Surrogate-model predictions for known or invented materials.

Compound	Space group	Method	Result
K2PaTaO6	P4mm	ML-r2SCAN	ε_elec from r2SCAN 4.0
V6CrRu	P4/mmm	ML-r2SCAN	bulk modulus K 186 GPa
CrLa2 (311)	Cmmm	ML-RPBE	adsorption energy of atomic hydrogen at the GGA-RPBE level -0.7 eV
Pd3Te2	R32	ML-r2SCAN	room-temperature resistivity 16 μΩ·cm
Ca2ZnPt4Al3	P-4m2	ML-r2SCAN	elastic shear modulus 29 GPa
Ga9Al3O17	R3m	ML-HSE06	estimated bandgap energy 3.8 eV
AlSi2Ni3Pd2Pt	P4mm	ML-PBEsol	elastic shear modulus 67 GPa
Ba2ZnP2	Ibam	ML-r2SCAN+rVV10	elastic shear modulus 23 GPa